Ba₃In₂P₄(131) slab (C2/c) by ML-r2SCAN+rVV10 -> ionization energy 3.73 eV
SrTm₂O₄(111) slab (P2/m) by ML-r²SCAN (remark: 4f levels left out) -> ionization energy 4.79 eV
Sr₂₄Pt₅ZrO₃₆(112̄0) slab (P3̄) by ML-r²SCAN -> ionization energy 3.10 eV
Sc4SbO4F (P2/m), (11-1) surface by ML-r2SCAN+D4 -> ionization energy 3.83 eV
BaYAuTe₃(122̄) slab (P2₁/m) by ML-r2SCAN+rVV10 -> ionization energy 4.40 eV
Y₃VP₂O₁₂(001) slab (P4/mmm) by ML-r²SCAN -> ionization energy 7.21 eV
Rb₂NaLiTiO₄(010) slab (P1̄) by ML-r²SCAN -> ionization energy 3.66 eV
stannic selenide(0001) slab (P3̄m1) by ML-r2SCAN+rVV10 -> ionization energy 6.31 eV
KSnF₅(110) slab (C2/c) by ML-r²SCAN -> ionization energy 9.06 eV
tungstia(001) slab (P2₁/m) by ML-r2SCAN+U -> ionization energy 8.84 eV
La2Zr2O7 (C2/m), (111) surface by ML-r²SCAN -> ionization energy 5.85 eV
Hg₂Ta₂O₇ pyrochlore(110) slab by ML-r2SCAN+rVV10 -> ionization energy 6.17 eV